Estimated by a model fitted to DFT

formula & space group & case & functional & result \\
\hline
β-Si3N4 & P63/m & Zr on Si's site next to interstitial H & ML-predicted HSE06 & association energy for Fermi level in the middle of the gap (energy released on pairing) 0.31 eV \\
InGaZnO4 & P2/m, no. 10 & pair made of tungsten substituting for indium and iron substituting for gallium, ordered alloy & ML-estimated HSE06 & association energy for Fe_Ga^{×} + W_In^{•••} → (Fe_Ga-W_In)^{•••} (energy released on pairing) -0.01 eV \\
zinc-blende SiGe & - & pair made of the hydrogen interstitial and the beryllium interstitial, ordered alloy & ML-HSE06 & association energy for Be_i^{×} + H_i′ → (Be_i-H_i)′ (energy released on pairing) 0.62 eV \\
monoclinic HfO2 & - & pair made of nitrogen substituting for oxygen and bromine substituting for oxygen & ML-estimated HSE06 & association energy for Br_O^{•} + N_O′ → (Br_O-N_O)^{×} (energy released on pairing) 0.42 eV \\
cubic Y2O3 & Ia-3, no. 206 & pair made of the carbon interstitial and carbon substituting for oxygen & ML-HSE06 & association energy for C_O^{••••} + C_i^{••••} → (C_O-C_i)^{••••••••} (energy released on pairing) -2.54 eV \\
α-quartz SiO2 & P3221 & Cu on Si's site next to Ge on Si's site & ML-predicted HSE06 & association energy for neutral pair from neutral constituents (energy released on pairing) 0.26 eV \\
cubic diamond (C) & - & pair made of substitutional silicon and substitutional scandium & ML-estimated HSE06 & association energy for Sc_C^{×} + Si_C^{×} → (Sc_C-Si_C)^{×} (energy released on pairing) -0.48 eV \\
cubic CeO2 & - & pair made of the carbon interstitial and gallium substituting for cerium & estimated HSE06 & association energy for Ga_Ce′ + C_i^{••} → (Ga_Ce-C_i)^{•} (energy released on pairing) 2.15 eV \\
zinc-blende CdTe & F-43m, no. 216 & pair made of tungsten substituting for cadmium and fluorine substituting for tellurium & estimated HSE06 & association energy for Fermi level in the middle of the gap (energy released on pairing) 0.27 eV \\
w-AlN & - & pair made of the potassium interstitial and manganese substituting for aluminum & ML-predicted HSE06 & association energy for Mn_Al^{×} + K_i^{•} → (Mn_Al-K_i)^{•} (energy released on pairing) 0.37 eV \\
alpha-Al2O3 & - & pair made of the nitrogen interstitial and sodium substituting for aluminum & estimated HSE06 & association energy for Na_Al′′ + N_i′ → (Na_Al-N_i)′′′ (energy released on pairing) -0.72 eV \\
BN & F-43m & Si on B's site next to Ta on B's site & estimated HSE06 & association energy for Si_B^{•} + Ta_B^{••} → (Si_B-Ta_B)^{•••} (energy released on pairing) -1.38 eV \\
2H-MoS2 & P63/mmc & F on S's site next to Li on Mo's site & estimated HSE06 & association energy for F_S^{×} + Li_Mo′′ → (F_S-Li_Mo)′′ (energy released on pairing) 2.23 eV \\
bixbyite In2O3 & Ia-3 & La on In's site next to interstitial O & ML-HSE06 & association energy for neutral pair from neutral constituents (energy released on pairing) 0.51 eV \\
diamond cubic Si & - & pair made of the manganese interstitial and substitutional titanium & surrogate HSE06 & association energy for Fermi level at the valence band maximum (energy released on pairing) 0.46 eV \\
zinc-blende InP & F-43m, no. 216 & pair made of strontium substituting for indium and aluminum substituting for indium & ML-predicted HSE06 & association energy for Fermi level in the middle of the gap (energy released on pairing) 0.1 eV \\
hexagonal GeO2 & - & pair made of the lithium interstitial and carbon substituting for germanium & ML-estimated HSE06 & association energy for C_Ge^{×} + Li_i^{×} → (C_Ge-Li_i)^{×} (energy released on pairing) 1.46 eV \\
MgO & Fm-3m & F on O's site next to interstitial Co & surrogate HSE06 & association energy for neutral pair from neutral constituents (energy released on pairing) 1.5 eV \\
wurtzite GaN & P63mc, no. 186 & pair made of the sodium interstitial and magnesium substituting for gallium & estimated HSE06 & association energy for neutral pair from neutral constituents (energy released on pairing) 3.68 eV \\
β-Ga2O3 & C2/m, no. 12 & pair made of the nickel interstitial and a gallium vacancy & ML-HSE06 & association energy for V_Ga′′′ + Ni_i^{••} → (V_Ga-Ni_i)′ (energy released on pairing) 4.44 eV \\
HfZrO4 & Pc & W on Hf's site next to interstitial C, an ordered alloy & ML-predicted HSE06 & association energy for W_Hf^{×} + C_i′′ → (W_Hf-C_i)′′ (energy released on pairing) 0.98 eV \\
4H-SiC & - & pair made of the potassium interstitial and nitrogen substituting for silicon & ML-HSE06 & association energy for Fermi level at the valence band maximum (energy released on pairing) -0.03 eV \\
HfSiO4 & I41/amd, no. 141 & pair made of the sodium interstitial and silver substituting for hafnium & ML-estimated HSE06 & association energy for Ag_Hf′′ + Na_i^{•} → (Ag_Hf-Na_i)′ (energy released on pairing) 1.67 eV \\
wurtzite ZnO & - & pair made of interstitial zinc and the hydrogen interstitial & ML-estimated HSE06 & association energy for Fermi level at the valence band maximum (energy released on pairing) -0.88 eV \\
rutile SnO2 & P42/mnm, no. 136 & pair made of tantalum substituting for tin and carbon substituting for oxygen & surrogate HSE06 & association energy for Fermi level at the valence band maximum (energy released on pairing) -1.66 eV \\
zinc-blende GaAs & F-43m, no. 216 & pair made of sulfur substituting for arsenic and phosphorus substituting for gallium & ML-estimated HSE06 & association energy for P_Ga^{×} + S_As^{•} → (P_Ga-S_As)^{•} (energy released on pairing) 0.84 eV \\
rhombohedral LaAlO3 & R-3c & C on O's site next to Ge on La's site & ML-estimated HSE06 & association energy for C_O^{••••••} + Ge_La^{•} → (C_O-Ge_La)^{•••••••} (energy released on pairing) 0.55 eV \\
anatase (TiO2) & - & pair made of a titanium vacancy and silver substituting for titanium & ML-estimated HSE06 & association energy for Ag_Ti′ + V_Ti^{×} → (Ag_Ti-V_Ti)′ (energy released on pairing) 0.97 eV \\
diamond-cubic Ge & Fd-3m & Cl on Ge's site next to interstitial Be & ML-HSE06 & association energy for Cl_Ge^{•} + Be_i^{×} → (Cl_Ge-Be_i)^{•} (energy released on pairing) 1.75 eV \\
zinc-blende ZnS & F-43m, no. 216 & pair made of the lithium interstitial and arsenic substituting for zinc & estimated HSE06 & association energy for As_Zn^{•} + Li_i^{•} → (As_Zn-Li_i)^{••} (energy released on pairing) -0.29 eV \\